A fitted model's guesses (not calculations).

When Co1 H12 O12 Tl3 in R3̄ is calculated with ML-HSE06 hybrid DFT, the predicted Eg is 2.7 eV.